Rough figures, taken from calculations and perturbed at random

Crystal, System, Theory, Remark, Result
monoclinic HfO2, Si_Hf-Ta_Hf complex, approximate HSE06, some electrons of Si_Hf–Ta_Hf(-2) may be the host's own, transition level for -1/-2 relative to the VBM 5.29 eV
zinc-blende InP, C_P-Cd_In complex, approximate HSE06, C_P–Cd_In can rearrange into a lower defect, binding energy of the complex formed via C_P(-1) + Cd_In(-1) → C_P–Cd_In(-2) -0.64 eV